Estimates, from a fitted model

Here we consider YH3C2O5, which has an ML-estimated volume per atom V₀ of 11.21 Å³/atom.
OK so Ca2MnAsO5 has an ML-estimated atomic volume of 13.3 Å^3.